VFe₆Ru in R3̄m, No. 166, (101̄1) facet
functional: ML-r2SCAN
surface energy: 2.6 J/m2

Sr₃₀Cu₈Bi₁₅As₁₁ in Pmmn, No. 59, (201) facet
functional: ML-r2SCAN
surface energy: 0.6 J/m2